Surrogate-model predictions

With ML-predicted r²SCAN+rVV10, we obtain for Pnnm FeSe2(101) on F-43m InP(110) a separation work of 0.87 J/m2.
With ML-predicted r²SCAN+rVV10, we obtain for the NiSi(210) (MnP type)–Ir(001) interface (remark: this method has passed no lab check, and failed one on pairs that react) an ideal work of separation (W_sep) of 4.63 J/m2.
Calculations on Rh(001) on RhSi(110) (FeSi structure) with ML-predicted r²SCAN+rVV10 (remark: this method has passed no lab check, and failed one on pairs that react) yield an ideal work of separation (W_sep) of 4.35 J/m2.
With ML-predicted r²SCAN+rVV10, we obtain for oP10-CrB4(001)/tetragonal W2B(211) a separation work of 5.1 J/m2.